Neural-network predictions for real and hypothetical materials:

Sr2Ga3Ni3Au in P4/mmm
functional: ML-r²SCAN
DFT+SOC formation energy: -0.40 eV per atom

Ba4Sr5GePt30Au in P1, triclinic
functional: ML-r²SCAN
DFT+SOC formation energy: -0.63 eV per atom

Hg6As2ON in Fm-3m, cubic
functional: ML-r2SCAN+rVV10
DFT+SOC formation energy: 0.10 eV per atom

BaAl4Zn2Ni5I in R-3m, rhombohedral
functional: ML-r²SCAN
DFT+SOC formation energy: -0.48 eV per atom